Machine-learning estimates, not calculations

Cu(111) on a PrN(100) substrate was studied in ML-predicted r2SCAN+rVV10 (remark: this method failed a lab check: work of separation), where its work of separation per unit area equals 1.46 J/m^2.

Within ML-predicted r2SCAN+rVV10, PdGe(011) on a BaZrO3(100) substrate (remark: this method failed a lab check: work of separation) is found to have a work of separation per unit area of 1.03 J/m^2.